Rough figures, taken from calculations and perturbed at random.

Our approximate r²SCAN estimate of the unrelaxed work of separation for an AgSc electrode on amorphous SiO2 (remark: a learned potential made the glass) is about 1.9 J/m².
For reference, the approximate r2SCAN+rVV10 unrelaxed work of separation for single-layer GaTe on a NbSe2 electrode is about 0.0 J/m².
Property: unrelaxed work of separation; system: a crystalline TaC electrode on amorphous Al2O3, with 2 interfacial O atoms per nm² (remark: a learned potential made the glass); approximate r²SCAN value: about 2.6 J/m².
The entry for single-layer HfS2 on a VTe2 electrode records the approximate r2SCAN+rVV10 unrelaxed work of separation as 0.23 J/m².
This section concerns single-layer TiS3 on an Au (111) electrode, whose unrelaxed work of separation in approximate r2SCAN+rVV10 is about 0.8 J/m².
For a FeW electrode on amorphous HfO2 (remark: a learned potential made the glass), the unrelaxed work of separation expected from approximate r²SCAN is about 3.49 J/m².
The approximate r²SCAN number for the unrelaxed work of separation of largely disordered AgAl on amorphous Al2O3 with 4.5 O/nm² between them (remark: a learned potential made the glass) is about 2.91 J/m².
